1. tetragonal Ta7VSi (space group P4/mmm): ML-r2SCAN meta-GGA heat of formation -0.13 eV/atom
2. amorphous 80.2SiO2-12.6La2O3-7.2B2O3 (mol%): ML-r²SCAN+rVV10 (remark: a learned potential made the glass) ρ 3.24 g/cc